These calculated values have been blurred a little, so none is exact

We ran approximate HSE06 on a nearest-neighbor pair of a hydrogen atom at an interstitial site and a vacant oxygen site in bixbyite Sc2O3 (remark: the atom fills the vacancy) and found that its binding energy (positive if they attract) (v_O(+1) + H_i(-1) → v_O–H_i(0)) is 1.15 eV.
We ran approximate HSE06 on the nearest-neighbour pair of a vacancy left by a missing O atom and a single Sn atom replacing Hf in monoclinic HfO2 in P21/c and found that its binding energy (positive if they attract) (Sn_Hf(0) + v_O(+2) → Sn_Hf–v_O(+2)) is 0.7 eV.
We ran approximate HSE06 on substitutional aluminum on the indium sublattice next to substitutional aluminum on the indium sublattice in bixbyite In2O3 in Ia-3 and found that its neutral complex dissociation energy is 0.14 eV.
We ran approximate HSE06 on F on O's site next to Fe on Ga's site in β-Ga2O3 and found that its energy released by the reaction F_O(+1) + Fe_Ga(0) → F_O–Fe_Ga(+1) is 0.1 eV.
We ran approximate HSE06 on one F atom in place of a host O atom and an empty Ti lattice site side by side in anatase TiO2 (remark: the host may rearrange around F_O–v_Ti(0); the host may rearrange around v_Ti(0)) and found that its neutral binding energy is 2.51 eV.
We ran approximate HSE06 on B on C's site next to P on Si's site in 3C-SiC in F-43m and found that its binding energy (positive if they attract) (B_C(-1) + P_Si(+1) → B_C–P_Si(0)) is 0.57 eV.
We ran approximate HSE06 on substitutional silicon on the aluminum sublattice next to the oxygen vacancy in α-Al2O3 (remark: Si_Al–v_O(-3) can rearrange into a lower defect; Si_Al–v_O can rearrange into a lower defect; some electrons of Si_Al(-3) may be the host's own) and found that its Fermi-level-dependent binding energy at the conduction band's bottom is 2.33 eV.
When the P_N-F_i pair in hexagonal GaN is calculated with approximate HSE06 (remark: F_i can rearrange into a lower defect), the energy lowering upon pairing, P_N(+1) + F_i(+1) + h⁺ → P_N–F_i(+3) is 3.3 eV.
We ran approximate HSE06 on a complex of Al on the Si site and an As_Si substitution in diamond cubic Si in Fd-3m and found that its binding energy (positive if they attract) (between neutral defects) is 1.53 eV.
When the Sn_In-V_In complex in CuAu-I ordered InGaAs2 in P-4m2 (an ordered alloy) is calculated with approximate HSE06 (remark: Sn_In–v_In can rearrange into a lower defect; v_In can rearrange into a lower defect), the pair binding energy (Sn_In(+1) + v_In(-2) + e⁻ → Sn_In–v_In(-2)) is 0.87 eV.
When the F_i-O_i complex in diamond-cubic Ge is calculated with approximate HSE06, the reaction energy gain for F_i(+1) + O_i(0) → F_i–O_i(+1) is 0.77 eV.
We ran approximate HSE06 on substitutional C on the O site with As substituting for Si as its nearest neighbour in alpha-quartz SiO2 in P3221 (remark: As_Si–C_O can rearrange into a lower defect) and found that its binding energy (positive if they attract) (As_Si(0) + C_O(0) → As_Si–C_O(0)) is 3.45 eV.
When Cu on Zn's site next to a vacancy of O in wurtzite ZnO is calculated with approximate HSE06, the neutral binding energy is 0.26 eV.
When a complex of Al at a C site and a Sn atom occupying a C site in C in Fd-3m is calculated with approximate HSE06, the binding energy for E_F pinned at the conduction band's bottom is -2.16 eV.
We ran approximate HSE06 on the N_O-Y_Hf pair in hafnon, HfSiO4 and found that its charge-neutral pair binding energy is 1.49 eV.
We ran approximate HSE06 on Hf substituting for Al paired with Sc in place of one Al atom in wurtzite AlN and found that its fixed-charge binding energy for Hf_Al(-1) + Sc_Al(0) → Hf_Al–Sc_Al(-1) is 1.46 eV.
We ran approximate HSE06 on one P atom in place of a host Si atom adjacent to an extra H atom between lattice sites in zircon (ZrSiO4) and found that its binding energy (positive if they attract) (Fermi level at the valence band's top) is -0.42 eV.
We ran approximate HSE06 on O on S's site next to Ta on Mo's site in bulk 2H-MoS2 and found that its equilibrium binding energy at mid-gap is 0.24 eV.
When Sn at a site normally held by Ga next to N at a site normally held by O in crystalline InGaZnO4, with Ga and Zn ordered in rows is calculated with approximate HSE06, the binding energy associated with N_O(0) + Sn_Ga(+1) → N_O–Sn_Ga(+1) is -0.04 eV.
We ran approximate HSE06 on the Si_La-Sr_La complex in hexagonal La2O3 in P-3m1 and found that its pair binding energy at total charge 0 is 0.18 eV.
We ran approximate HSE06 on F at an O site next to a Zr vacancy in monoclinic ZrO2 in P21/c (remark: the host may rearrange around F_O–v_Zr(0); F_O–v_Zr can rearrange into a lower defect; the host may rearrange around v_Zr(-1); v_Zr can rearrange into a lower defect) and found that its complex binding energy for total charge 0 is 1.01 eV.